Approximate values from a learned model for known or invented materials

[ML-r2SCAN+rVV10] hexagonal Y5Ge3 (0001) covered by body-centered cubic Mo (110) (remark: this method failed a lab check): work of interfacial separation = 3.08 J/m2
[ML-HSE06+SOC] GaAs0.0625Sb0.9375/In0.125Al0.3125Ga0.5625Sb on AlSb(001) (remark: this method failed a lab check): Ec(In0.125Al0.3125Ga0.5625Sb) - Ec(GaAs0.0625Sb0.9375) = 0.36 eV
[ML-r2SCAN] Pd6HgSb (space group Fm-3m, cubic): G = 42.7 GPa
[ML-r2SCAN+rVV10 with HSE06 band edges] film of Ir (111) on YAlO3 (100): Ec − EF at the interface = 3.83 eV
[ML-r2SCAN] CsBe2AlSe4 (space group P3121), temperature: 300: κL (avg., isotopically pure, 300 K, r2SCAN-BTE) = 3.00 W/m·K
[ML-r2SCAN+rVV10] Y2Te3(001) surface (space group C2/c, monoclinic): ionization potential = 5.37 eV
[ML-r2SCAN] Te0.36P0.36Zr0.28 glass (remark: a learned potential made the glass): static dielectric constant = 23.2
[ML-r2SCAN with HSE06 band edges] Ga2GeO5 (space group Cmc2_1, orthorhombic), gold atom occupying a gallium lattice site (AuGa), optimal growth conditions for forming the defect (remark: further charges may be stable): energy of defect formation with the Fermi level at the gap centre = 2.84 eV
[ML-r2SCAN with HSE06 band edges] InGaP2 (001) contacted by TiGa3 (remark: this method failed a lab check): Ec − EF at the interface = 0.76 eV
[ML-r2SCAN] HoNiSi2 (space group Immm, orthorhombic), Ho–Ni antisite pair, charge: 0: ΔE for site exchange of a nearby atom pair = 4.60 eV
[ML-RPBE] Y2AuGe(010) surface (space group Amm2, orthorhombic): RPBE adsorption energy of N = -0.78 eV
[ML-r2SCAN] CaGeN2(100) surface (space group Pna2_1, orthorhombic): ionization potential = 3.73 eV